Estimates, from a fitted model

For each compound: ML-estimated heat conductivity [W/(m K)]; ML-estimated characteristic Debye temperature [K]; ML-estimated shear modulus G [gigapascals]; ML-estimated highest zone-center phonon frequency [wavenumbers]; ML-estimated enthalpy of formation [eV per atom]
strontium calcium antimonide Sr2CaSb2: 1.7 206 19 170 -1.1
NaH4SNO4: 1.0 364 12 3100 -1.2
vanadium osmium antimonide VOsSb: 11 275 56 240 -0.21
BeF7V: 2.4 302 13 980 -3.0
Ca0.74Ba0.26H2: 3.6 420 29 1200 -0.62
yttrium lanthanum oxide Y0.85La0.15O: 22 445 80 500 -3.2
zirconium titanium cobalt antimonide Zr0.47Ti0.53CoSb: 12 399 78 270 -0.71
K9Sb3As2Se15: 0.58 155 7.9 290 -0.8